ML-DFT (r2SCAN) gives Ca2ZrGeO6 (No. 14) a G-modulus of 102 GPa. ML-DFT (r2SCAN) gives Ag8Mg3Ga4NbF28 (No. 1) a G-modulus of 21.3 GPa.